ML estimates for possibly hypothetical materials (not calculations)

Formula, Space group, System, Method, Remark, Result
orthorhombic nickel mononitride, "Pnma, no. 62", -, "ML-r²SCAN, quasi-harmonic to first order", -, mean linear thermal expansion coefficient at 300 K from r2SCAN 8.2 ×10⁻⁶ K⁻¹
orthorhombic Tc4Zr3Er, "Pmmm, no. 47", (010) surface, ML-r2SCAN, -, work function Φ 4.08 eV
Cu4WO5, P42/mnm, -, ML-r2SCAN, -, hole effective mass mp* 4.1 mₑ
PdTe2/1L-phosphorene contact, -, -, ML-r²SCAN+rVV10 with HSE06 band edges, this method failed a lab check, Schottky barrier Φn 0.79 eV
cubic Ni10La2TeO18, "F-43m, no. 216", -, ML-HSE06, -, predicted band gap 0.06 eV
Ge36Se21Te43 glass, -, -, ML-r²SCAN+rVV10, a learned potential made the glass, energy of formation -0.02 eV/atom
tetragonal AuCoBa2P, "P4/mmm, no. 123", -, ML-r2SCAN, -, incompressibility 50.6 GPa
Si0.42Hf0.37Zr0.16Sr0.05O1.95 glass, -, -, ML-r²SCAN with HSE06's shift, a learned potential made the glass; this method failed a lab check, predicted optical band gap Eg from the Tauc plot 5.71 eV
orthorhombic AlMg3LiTe5, "C222, no. 21", (110) surface, ML-r2SCAN, -, E_ads(H) from r2SCAN 1.10 eV
tetragonal Sn3Cr2Ti3Sr2O20, "I-4m2, no. 119", -, ML-r2SCAN, -, electronic contribution to the dielectric constant 4.79
tetragonal Ga2Pd2Pr, "P4/nmm, no. 129", -, ML-r2SCAN, -, incompressibility 111 GPa
NaHfCr2N4, R-3m, (01-18) surface, ML-r2SCAN, -, work function Φ 3.54 eV
tetragonal NbVCu6S8, "P-4m2, no. 115", "(112) surface, from the bulk band edges", ML-r2SCAN, -, valence band maximum below the vacuum level 4.95 eV
monoclinic IrPbAlO4, "P21/c, no. 14", -, ML-r²SCAN+rVV10, -, predicted band gap 0.79 eV
monoclinic PrKSiSe4, "P21, no. 4", "neutral praseodymium vacancy (V_Pr), Pr-rich", ML-r²SCAN+rVV10, -, formation enthalpy 8.25 eV
monoclinic PdHgNaF6, "C2, no. 5", -, ML-r²SCAN+U+rVV10, -, predicted band gap 1.21 eV